Please note that all values here are machine-learned estimates of the indicated method's results, not actual calculations or measurements. Some random noise has been added.

We report the estimated HSE06 complex binding energy (sum of the two neutral formation energies minus that of the neutral pair) for a defect pair in SiGe, ordered as zinc blende (the real alloy is random) with Au at a site normally held by Ge next to B occupying one Ge site as about 0.4 eV.
The estimated r2SCAN+rVV10 data give the impurity-modified work of separation for the NiAl(110)/γ-LiAlO2-type LiAlO2(100) junction incorporating an amount of B equivalent to 1/3 ML (remark: this method failed a lab check: a work of adhesion's change between two substrates) as 0.6 J/m2.
Here the complex binding energy (sum of the two neutral formation energies minus that of the neutral pair) for the nearest-neighbour configuration of a single Cl atom replacing As and the Sr_Ga substitutional defect in zinc-blende GaAs is given by estimated HSE06 as 2.8 eV.
Question: For the Fe interstitial next to C at a site normally held by Zr in ZrSiO4, what is the pairing energy (isolated neutral defects minus neutral pair, positive if bound) in estimated HSE06? Answer: about 3.4 eV.
Turning to Ga substituting for N and substitutional Zr on the N site in adjacent positions in the Si2N2O (Cmc21) lattice, the estimated HSE06 binding energy (neutral pair relative to its separate neutral parts, positive if bound) amounts to 1.6 eV.
Applied to a vacant site bordered by two Be and two Sn in substitutional positions in germanium, estimated HSE06 gives the total complex binding energy (summed formation energies of the neutral constituents minus that of the neutral cluster) as about 2.8 eV.
We consider the Sn(100)/B-ended ScB2(11-21) (aluminium diboride structure) interface with F at 1/2 monolayer coverage (remark: this method has passed no lab check, and failed one on pairs that react), for which the estimated r2SCAN+rVV10 relaxed film-substrate work of separation is 1.0 J/m2.
[estimated HSE06] The defect-defect binding energy for substitutional Ba on the Mo site immediately neighbouring interstitial Cl in MoS2 (P63/mmc) (remark: all defects neutral) is 0.94 eV.
If you need the segregation energy (energy change on moving the dopant from inside the semiconductor to its most stable interface site) for Si at a site normally held by Ge at the junction of CoSi2 and Ge(001) (remark: an idealized interface), estimated r2SCAN gives -0.2 eV.
For the relaxed separation work (lower of the values for leaving the impurity on the film or on the substrate) for Pb(001) on Si-ended A15-type Mo3Si(110) with a sheet density of 6.4e14 P atoms per cm² trapped beneath the film (remark: this method has passed no lab check, and failed one on pairs that react), the estimated r2SCAN+rVV10 value is about 0.9 J/m2.
[estimated r2SCAN] The relaxed film-substrate work of separation for the Rh(111)/zabuyelite-type Li2CO3(001) stack with N at 0.38 monolayer coverage between the layers (remark: not checked against measurements) is 0.05 J/m².
When the Pd interstitial adjacent to the Ru_i defect in Si (Fd-3m) is treated with estimated HSE06, the pair binding energy (neutral charge states, negative if unbound) is 1.6 eV.
Using estimated HSE06, we find that the pairing energy (isolated neutral defects minus neutral pair, positive if bound) for the nearest-neighbour configuration of a single vanadium interstitial and Li on the Si sublattice in SiGe, ordered as zinc blende (the real alloy is random) is about 2.2 eV.
Estimated r2SCAN puts the interfacial work of separation for a layer of W(110) on a substrate of δ-MoN-type MoN(10-11) with 3.5e14 atoms/cm² of H sandwiched between them (remark: not checked against measurements) at about 3.50 J/m2.
Checked the estimated r2SCAN bulk-to-interface segregation energy for a single Co interstitial placed at the Sc5Pb3-on-Ge(001) interface (remark: an idealized interface) and got about -2.25 eV.
For a system consisting of the 1NN complex of one Ni atom in place of a host Si atom with Y on the Ge sublattice in SiGe, ordered as zinc blende (the real alloy is random) (remark: all defects neutral), the estimated HSE06 defect-pair binding energy is about 2.13 eV.
